Output of a DFT surrogate for real and hypothetical materials

## orthorhombic BeI₂ [Pna2₁]
ML-r²SCAN+rVV10 results
bulk modulus: 14 GPa

## monoclinic Pd₃CdCr₃Se₉ [Cm]
ML-r²SCAN+U results
bulk modulus: 63 GPa